Estimates, from a fitted model

Table. ML-estimated band-gap energy [eV].
LiCu2BBr2O3: 2.71
K₃Ga₂P₃S₁₂: 3.08
Mn2GeW3Se13: 1.28
potassium aluminum sulfide (KAl₃S₅): 4.12
Cd2PSbSe5: 1.80
Mg10SnN8: 3.00
barium calcium chromium oxide (Ba₂CaCrO₆): 1.62
gadolinium palladium oxide (Gd₂Pd₂O₅): 1.97
WFe(BiO₃)₂: 1.46
indium gallium antimonide (In₀.₃₃Ga₀.₆₇Sb): 0.47
O₅Cl₄: 3.82
Zn0.19Mn0.81Ga2Se4: 2.51
Li₀.₂Na₁.₈Si₂Cd₃S₈: 3.24
AuCuS0.4Se3.6 (P21/m): 0.67
Li₃PO₃: 7.64
GaAs₀.₉₉N₀.₀₁: 1.31
NbPO: 1.05
cubic calcium indium gallium sulfide (CaIn₀.₈Ga₁.₂S₄) (Fd-3m, #227): 3.07
CrSn₀.₈Si₀.₂Te₃: 0.19
tetragonal copper gallium bromide (CuGaBr₄) (P-42c, #112): 3.45
monoclinic strontium gallium nitride (Sr₃Ga₂N₄) (C2/c, #15): 2.44
Sn₀.₈₆Ge₀.₁₄Se: 0.85
orthorhombic cerium gadolinium oxide (CeGdO₃) (Pnma, #62): 2.90
cesium erbium bismuth telluride (CsEr₀.₅Bi₀.₅Te₂): 0.94
rhombohedral Fe₀.₈₅Cd₀.₁₅AsS₃ (R-3, #148): 1.21
KGeYb₄S₈: 1.96
iron copper bismuth sulfide (Fe₂Cu₁₀Bi₄S₁₃): 0.77
HoRbS₄Ti: 1.65
MnH₆N₂Cl₂: 4.72
Ba7V4Br2O15: 3.21
barium lithium niobium oxide (Ba₃LiNbO₆): 3.79
Sn₀.₉Hf₀.₁P₂O₇: 5.56